Neural-network predictions (not calculations)

[ML-HSE] RbCeS2 (space group R-3m, No. 166): estimated energy gap = 3.00 eV
[an ML model of an optimally tuned hybrid with spin-orbit coupling] RbYF4 (space group Cmcm, No. 63): estimated energy gap = 11.17 eV
[ML-HSE] Sc2Bi9B36Ge (space group Cm, No. 8): estimated energy gap = 0.00 eV
[ML-HSE] AgInAt4 (space group I-4, No. 82): estimated energy gap = 1.98 eV
[ML-HSE] HfTi3W2O14 (space group R-3m, No. 166): estimated energy gap = 3.78 eV
[ML-DD-r2SCANH with spin-orbit coupling] rubidium aluminate (space group R-3m, No. 166): estimated energy gap = 6.88 eV
[ML-DD-r2SCANH with spin-orbit coupling] Ag2InAlSeTe3 (space group P1, No. 1): estimated energy gap = 1.51 eV
[ML-HSE] Zr11Sb4S24 (space group C2/m, No. 12): estimated energy gap = 0.00 eV
[ML-HSE] GaSi10Tc3Ir4 (space group Aea2, No. 41): estimated energy gap = 0.49 eV
[ML-HSE] LaCrAsO (space group P4/nmm, No. 129): estimated energy gap = 0.00 eV
[ML-DD-r2SCANH with spin-orbit coupling] Ba3Y2MgAs2O12 (space group P-3m1, No. 164): estimated energy gap = 6.01 eV
[ML-HSE] RbS3 (space group P-1, No. 2): estimated energy gap = 2.36 eV
[ML-HSE] Sr2Mg14Fe2IrO21 (space group Pmmm, No. 47): estimated energy gap = 1.53 eV
[ML-HSE06+D3] La2ScAlS6 (space group I422, No. 97): estimated energy gap = 2.33 eV
[ML-HSE] Ac7TiNb24O72 (space group P1, No. 1): estimated energy gap = 2.21 eV
[ML-GW (G0W0 from r2SCAN)] Ba3Mn2SiO9 (space group I4mm, No. 107): estimated energy gap = 2.23 eV
[ML-HSE] Ag3AsS4 (space group Pmn21): estimated energy gap = 1.56 eV
[ML-HSE] Nb13In2 (space group P-1): estimated energy gap = 0.00 eV
[ML-HSE] ZrSiSe (space group P6/mmm): estimated energy gap = 0.00 eV
[ML-HSE] ScInP (space group P-62m, No. 189): estimated energy gap = 0.00 eV
[ML-HSE] CsTh2As3 (space group I-4m2, No. 119): estimated energy gap = 1.00 eV
[ML-DD-r2SCANH with spin-orbit coupling] TiSn3O8 (space group Pmm2, No. 25): estimated energy gap = 4.41 eV
[ML-HSEsol] SrCd16Zn15Se32 (space group I-4m2, No. 119): estimated energy gap = 1.81 eV
[ML-HSE] RbTl(SH)2 (space group I4/m, No. 87): estimated energy gap = 2.87 eV
[ML-HSE] RhPd4Au4 (space group I4/mmm): estimated energy gap = 0.00 eV
[ML-HSE] TlPbP (space group P6_3mc, No. 186): estimated energy gap = 0.00 eV
[ML-HSE] RuPS (space group Pca2_1, No. 29): estimated energy gap = 1.09 eV
[ML-HSE] K2Mo4O13 (space group P-1): estimated energy gap = 4.11 eV
[ML-HSE] SrLa9Cd3Si10 (space group Imm2, No. 44): estimated energy gap = 0.00 eV
[ML-HSE] MgSc2Te4 (space group P21/c): estimated energy gap = 1.14 eV
[ML-HSE] Ca3Hf5O3N5 (space group P4/mmm, No. 123): estimated energy gap = 0.00 eV
[ML-HSE] CaTiAuCl9 (space group I4/mmm, No. 139): estimated energy gap = 2.20 eV